Machine-learning estimates, not calculations

{"compound": "P63/mmc Pt2B(0001) on I4/mmm MoSi2(110)", "method": "ML-estimated r²SCAN+rVV10", "W_sep [J/m^2]": 3.9}